Output of a DFT surrogate for known or invented materials.

AuCsO2 [C2/m, No. 12], 300 K by ML-r2SCAN meta-GGA => isotopically pure lattice thermal conductivity 5 W/(m K)
Li2Se [P42/mnm], at 300 K by ML-r2SCAN meta-GGA => isotopically pure lattice thermal conductivity 7 W/(m K)
Bi2InScO6 [P21, No. 4], 300 K by ML-r2SCAN meta-GGA => isotopically pure lattice thermal conductivity 2.4 W/(m K)
In2Mg5Na2Te10 [C2, No. 5], temperature: 300 by ML-r²SCAN+rVV10 => mean lattice thermal conductivity with one isotope of each element at 300 K by the Boltzmann equation in r2SCAN 0.9 W/(m K)
Sr2SiO4 [Pbam, No. 55], 300 K by ML-r2SCAN meta-GGA => isotopically pure lattice thermal conductivity 4 W/(m K)
Sr6Si5As2O19 [P-1, No. 2], 300 K by ML-r2SCAN meta-GGA => isotopically pure lattice thermal conductivity 1.4 W/(m K)
Fe2ZnTa8MgO24 [Cmmm, No. 65], 300 K by ML-r²SCAN+U => isotopically pure lattice thermal conductivity 4 W/(m K)
SrBi6O4(VO4)4 [P-3m1], at 300 K by ML-r2SCAN meta-GGA => isotopically pure lattice thermal conductivity 1.0 W/(m K)